Machine-learning estimates, not calculations

Q: What does ML-estimated HSE06 give for lithium incorporated on the silicon sublattice neighboring magnesium incorporated on the silicon sublattice in low quartz (SiO2)?
A: The binding energy of the complex (Li(Si)^- + Mg(Si)^- → (Li(Si)-Mg(Si))^2-, positive if bound) is 1.75 eV.

Task: estimate the ML-predicted HSE06 result for potassium incorporated on the gallium sublattice neighboring lanthanum incorporated on the gallium sublattice in beta-Ga2O3 (C2/m) (remark: shallow levels aren't counted).
Answer: (-/2-) charge transition level above the VBM 1.67 eV

Task: estimate the surrogate HSE06 result for Se on O's site next to Y on Hf's site in monoclinic HfO2 (P21/c).
Answer: binding energy of the complex (Se(O)^2+ + Y(Hf)^- → (Se(O)-Y(Hf))^+, positive if bound) 0.75 eV

Q: What does ML-HSE06 give for boron incorporated on the yttrium sublattice neighboring cadmium incorporated on the yttrium sublattice in cubic Y2O3 (Ia-3)?
A: The binding energy of the complex (B(Y)^+ + Cd(Y)^+ → (B(Y)-Cd(Y))^2+, positive if bound) is 0.89 eV.

Task: estimate the ML-predicted HSE06 result for Zr on Mg's site next to a vacancy of O in MgO (Fm-3m).
Answer: binding energy of the complex (Zr(Mg)^2+ + V(O)^0 → (Zr(Mg)-V(O))^2+, positive if bound) 0.26 eV

Task: estimate the estimated HSE06 result for indium incorporated on the cerium sublattice neighboring chlorine at an interstitial site in ceria (CeO2) (Fm-3m).
Answer: binding energy of the complex (In(Ce)^0 + Cl(i)^+ → (In(Ce)-Cl(i))^+, positive if bound) 1.13 eV

Q: What does ML-predicted HSE06 give for oxygen incorporated on the carbon sublattice neighboring tin incorporated on the carbon sublattice in 4H-SiC?
A: The binding energy of the complex (neutral defects, positive if bound) is 1.39 eV.

Task: estimate the ML-estimated HSE06 result for arsenic incorporated on the gallium sublattice neighboring a nitrogen vacancy in α-GaN.
Answer: binding energy of the complex (EF at the CBM, positive if bound) 2.14 eV

Task: estimate the surrogate HSE06 result for Cl on O's site next to interstitial Fe in rutile TiO2 (P42/mnm) (remark: shallow levels aren't counted).
Answer: (4+/3+) charge transition level above the VBM 1.02 eV

Q: What does surrogate HSE06 give for diffusion of interstitial zirconium in diamond-cubic Si (doubly positive)?
A: The migration barrier is 1.94 eV.

Task: estimate the surrogate HSE06 result for beryllium incorporated on the germanium sublattice neighboring sulfur incorporated on the silicon sublattice in zincblende Si0.5Ge0.5 (an ordered alloy).
Answer: binding energy of the complex (neutral defects, positive if bound) 3.02 eV

Q: What does estimated HSE06 give for Ga on Zn's site next to interstitial Co in InGaZnO4 (P2/m) (an ordered alloy) (remark: shallow levels aren't counted)?
A: The (3+/2+) charge transition level above the VBM is 1.36 eV.